Task: estimate the ML-hybrid DFT (HSE06) result for F on Se's site in GeAsSe (C2/m) (remark: further charges may be stable).
Answer: transition level ε(+/0) measured from the VBM 0.50 eV